Surrogate-model predictions

formula; theory; remark; work of separation [J/m²]
C2/m Nb2Se(001)/Fm-3m Co(111); estimated r2SCAN+rVV10; -; 2.21
Pm-3m TiRe(110)/I4_1/a CaZnF4(001); estimated r2SCAN+rVV10; this method failed a lab check: work of separation; 1.49
P6_3/mmc PtSn(10-11)/Cmcm NiB(111); estimated r2SCAN+rVV10; -; 2.37
Fm-3m ScSb(100)/Ima2 Sr2In2O5(100); estimated r2SCAN+rVV10; this method failed a lab check: work of separation; 1.76